Surrogate-model predictions

Formula  Symmetry  System  Method  Remark  Result
sapphire (Al2O3)  -  nearest-neighbor pair of substitutional Cu on the Al sublattice and a C_O substitution  ML-predicted HSE06  shallow levels aren't counted  +4/+3 level relative to the VBM 1.38 eV
monoclinic HfO2  P21/c  interstitial Li and a single Cu interstitial on neighbouring sites  surrogate HSE06  -  energy released by the reaction Cu_i(+2) + Li_i(+1) → Cu_i–Li_i(+3) -0.28 eV
4H-SiC  -  1NN complex of Cl occupying one C site with Te at a site normally held by Si  ML-HSE06  shallow levels aren't counted  0/-1 level relative to the VBM 2.97 eV